Estimates, from a fitted model

For each compound: ML-estimated direct gap [electronvolts]; ML-estimated volume per atom [Å³]; ML-estimated melting point [K]
Ag3FeBa3SeS5 1.19, 24.5, 1400
WMoO4 1.28, 11.06, 2000
Pm2S3 1.96, 22.8, 2000
GeS0.14Se0.86 1.24, 22.6, 860
ZrNa2O3 5.64, 12.64, 1900
In2Se2.73Te0.27 1.83, 29.5, 1100
CuH5C3SBrN0.6O2.4 2.80, 12.18, 500
Ag2InI5 2.14, 37.3, 610
Fe0.44Ga1.56O3 3.54, 10.48, 1700
PAl0.33In0.67 2.44, 23.6, 1400
Na2HfBa2Se5 2.02, 28.4, 1500
CdCaSe2 2.77, 25.1, 1500
Ge0.6Sn0.4S 1.45, 22.4, 900
Rb2PdN2 (P-3m1) 1.89, 22.9, 880
Er4Zn3O9 4.52, 13.19, 2000
Sr2Hf1.7Ti0.3O6 4.68, 13.36, 2700